Estimates for ideal, clean interfaces

| compound | method | remark | work per unit area to separate the interface into two free surfaces [J/m²] |
|---|---|---|---|
| TiAl₃ (001) grown on Sb₂Se₃ (100) | ML-estimated r2SCAN+rVV10 | this method failed a lab check: work of separation | 1.8 |
| BaMoO₃ (100) grown on Rb₂Se₃ (010) | ML-estimated r2SCAN+rVV10 | this method failed a lab check: work of separation | 1 |
| Pna21 BeSiN2(010) on R-3m B6O(10-11) | ML-estimated r2SCAN+rVV10 | - | 2.8 |
| CrB (021) grown on SrCaGe (001) | ML-estimated r2SCAN+rVV10 | this method failed a lab check: work of separation | 2.5 |
| NdSe (100) grown on YGe (001) | ML-estimated r2SCAN+rVV10 | - | 1.1 |
| Ta₂Ni (101) grown on LaSn₃ (100) | ML-estimated r2SCAN+rVV10 | - | 3.2 |
| WB₂ (0001) grown on Sc₃InN (110) | ML-estimated r2SCAN+rVV10 | - | 3.1 |
| Sm (0001) grown on YH₂ (110) | ML-estimated r2SCAN+rVV10 | - | 1.8 |
| P-6m2 NbN(10-10) on Pnma Mg2SiO4(101) | ML-estimated r2SCAN+rVV10 | this method failed a lab check: work of separation | 1.4 |
| TiSe₂ (0001) grown on Sc₃InN (110) | ML-estimated r2SCAN+rVV10 | - | 2 |
| AlInAs₂ (112) [zincblende (110)] grown on IrAs₃ (110) | ML-estimated r2SCAN+rVV10 | - | 1.3 |
| Nb₃B₂ (100) grown on VN (100) | ML-estimated r2SCAN+rVV10 | - | 3.3 |
| ZrH₂ (112) grown on AuZn (100) | ML-estimated r2SCAN+rVV10 | - | 2.2 |
| Fm-3m LaSe(100) on P63/mmc SrAgP(10-14) | ML-estimated r2SCAN+rVV10 | this method failed a lab check: work of separation | 0.9 |
| Pd₂Si (112̄1) grown on Ta (110) | ML-estimated r2SCAN+rVV10 | - | 4.1 |
| WS₂ (0001) grown on Ba₃V₂O₈ (011̄2) | ML-estimated r2SCAN+rVV10 | - | 0.3 |
| YNi₂ (110) grown on trigonal GeO₂ (101̄1) | ML-estimated r2SCAN+rVV10 | this method failed a lab check: work of separation | 3.4 |
| Zr₃Te (110) grown on YB₂ (112̄0) | ML-estimated r2SCAN+rVV10 | - | 3.4 |
| hexagonal MoS₂ (0001) grown on hexagonal GaN (112̄0) | ML-estimated r2SCAN+rVV10 | - | 0.3 |
| ScSb (100) grown on TiSi₂ (010) [Cmcm] | ML-estimated r2SCAN+rVV10 | - | 1.9 |
| Nb₃Sn (111) grown on PrPt₂ (100) | ML-estimated r2SCAN+rVV10 | - | 3.6 |
| Mo₅Ge₃ (110) grown on V₂AlC (0001) | ML-estimated r2SCAN+rVV10 | - | 4.8 |
| V₃Ge (100) grown on BaSnO₃ (100) | ML-estimated r2SCAN+rVV10 | this method failed a lab check: work of separation | 2.8 |
| Im-3m Nb(110) on Pnnm OsP2(010) | ML-estimated r2SCAN+rVV10 | this method failed a lab check: work of separation | 4.1 |